Estimated by a model fitted to DFT

Calculations on tetragonal Hf$_3$Ge$_2$(100) on top of tetragonal MoO$_2$(100) with ML-estimated r2SCAN+rVV10 yield a work of separation of 2.7 J/m².